Task: estimate the ML-r2SCAN+rVV10 result for R-3m RbLuSe2(0001) with a Pm-3m TbMg(100) overlayer (remark: this method failed a lab check).
Answer: work of separation 0.2 J/m²

Q: What does ML-r2SCAN+rVV10 give for a stack of two MnOCl monolayers (remark: this method failed a lab check)?
A: The work of separation is 0.23 J/m².

Task: estimate the ML-HSE06 result for manganese replacing erbium in monoclinic LiErO2 [C2/c, monoclinic] (remark: further charges may be stable; 4f levels left out).
Answer: transition level above valence band (0/-1) 2.6 eV

Task: estimate the ML-r²SCAN result for Tl2HgSiS4 [P1].
Answer: electronic permittivity by r2SCAN 6.6

Q: What does ML-r²SCAN give for hexagonal Ca2Au3In4 [P-62m, hexagonal]?
A: The estimated band gap is 0.0 eV.

Q: What does ML-r2SCAN+U give for trigonal Pb2ZnCoGe2O8 [P3, trigonal]?
A: The hole mass is 7 m_e.

Q: What does ML-r²SCAN give for Al0.68Si0.12Y0.12Zr0.08O1.6 glass (remark: a learned potential made the glass)?
A: The static dielectric constant is 10.

Q: What does ML-LDA give for the (210) surface plane of tetragonal MgPd2Ga4 [P42/mnm, tetragonal]?
A: The surface energy is 1.2 J/m².

Task: estimate the ML-r²SCAN result for amorphous Si89Mg7Y4 oxynitride with 39% N (remark: a learned potential made the glass).
Answer: estimated gap with tail states 3.5 eV

Task: estimate the ML-r2SCAN+rVV10 on a learned potential's paths result for O migration by the vacancy mechanism in PtSn3O5 [C2/m] (path: the easiest).
Answer: migration barrier 1.1 eV

Q: What does ML-HSE06 + spin-orbit coupling give for Si0.3125Ge0.6875/Si0.1875Sn0.8125 on Si(001) (remark: this method failed a lab check)?
A: The electron barrier from the first layer into the second is -0.2 eV.

Task: estimate the ML-HSE06 result for a lead monovacancy in rhombohedral Pb2SrWO6 [R-3, rhombohedral] (remark: further charges may be stable).
Answer: transition level above valence band (0/-1) 0.7 eV

Task: estimate the ML-r²SCAN result for rhombohedral Sr8Sn3SbPd12 [R-3m, rhombohedral].
Answer: energy of formation -0.7 eV per atom

Q: What does ML-r2SCAN and r2SCAN+rVV10 give for cubic K2MgScCl5O [P23, cubic]?
A: The static permittivity is 8.

Q: What does ML-r²SCAN give for La2CuAlO6 [P21/c]?
A: The estimated band gap is 1.1 eV.

Q: What does ML-r²SCAN give for the (10-1) surface plane of monoclinic Sr3Gd6O11F2 [P21, monoclinic]?
A: The surface energy is 0.9 J/m².